These calculated values have been blurred a little, so none is exact

| Formula | Space group | Case | Theory | Remark | Result |
|---|---|---|---|---|---|
| wurtzite gallium mononitride | - | B–S defect pair (B_Ga–S_N) | approximate HSE06 | - | binding energy (p-type limit, EF = Ev, positive means attraction) 0.93 eV |
| zincblende boron nitride | - | migration of the Cl interstitial, 1+ charge state | approximate HSE06 | - | migration barrier for 3D diffusion 2.88 eV |
| bixbyite diindium trioxide | - | migration of the Zn interstitial, 2+ charge state | approximate r²SCAN | - | migration barrier for 3D diffusion 0.3 eV |
| bulk 2H-tungsten(IV) sulfide | - | migration of the Ni interstitial, neutral charge state | approximate r²SCAN | - | migration energy in the (0 0 1) plane 1.19 eV |
| HfO2 | Pca21 | Y on Hf's site next to interstitial H | approximate HSE06 | - | binding energy ((Y_Hf-H_i)⁺ from Y_Hf⁰ + H_i⁺, positive means attraction) 0.25 eV |
| zircon-type ZrSiO4 | - | migration of the vanadium interstitial, 2+ charge state, unpaired electrons: 3 | approximate r²SCAN | - | migration energy barrier along the [0 0 1] direction 0.63 eV |
| tetragonal strontium titanium trioxide | - | migration of the Al interstitial, 3+ charge state | approximate HSE06 | - | migration barrier for 3D diffusion 0.62 eV |
| monoclinic gallium sesquioxide | - | Zn–vacancy defect pair (Zn_Ga–Va_O) | approximate HSE06 | - | binding energy (neutral defects, positive means attraction) 2.39 eV |
| monoclinic zirconium(IV) oxide | P21/c | La–F defect pair (La_Zr–F_i) | approximate HSE06 | F_i can rearrange into a lower defect | binding energy ((La_Zr-F_i)²⁻ from La_Zr⁻ + F_i⁻, positive means attraction) 1.03 eV |
| alpha-quartz silicon(IV) oxide | P3221 | B–C defect pair (B_Si–C_Si) | approximate HSE06 | the host may rearrange around B_Si–C_Si(+1) | (+/0) defect level above the top of the valence band 1.3 eV |
| GeO2 | P42/mnm | P migration by the interstitial mechanism, rutile, charge +5 | approximate r²SCAN | r2SCAN's barrier changed by +0.40 eV from the smaller supercell to the larger, so it may not be converged in the cell's size | migration energy barrier along the [0 0 1] direction 2.56 eV |
| α-aluminum(III) oxide | R-3c | C–Ge defect pair (C_O–Ge_Al) | approximate HSE06 | C_O–Ge_Al(+3) has rearranged away from the named sites | (3+/+) defect level above the top of the valence band 2.71 eV |
| magnesium monoxide | Fm-3m | B–Li defect pair (B_Mg–Li_Mg) | approximate HSE06 | some electrons of B_Mg(-2) may be the host's own | binding energy (n-type limit, EF = Ec, positive means attraction) -0.01 eV |
| diamond (carbon) | - | Ge–Sn defect pair (Ge_C–Sn_C) | approximate HSE06 | Ge_C–Sn_C(+1) may not be converged; Ge_C–Sn_C(0) may not be converged | (+/0) defect level above the top of the valence band 1.45 eV |
| hafnium zirconate | Pc | Ti–Y defect pair (Ti_Hf–Y_Hf), compositionally ordered alloy | approximate HSE06 | - | binding energy ((Ti_Hf-Y_Hf)⁰ from Ti_Hf⁰ + Y_Hf⁰, positive means attraction) 0.07 eV |
| zincblende gallium monoarsenide | - | migration of the Ag interstitial, 1+ charge state | approximate r²SCAN | - | migration barrier for 3D diffusion 0.06 eV |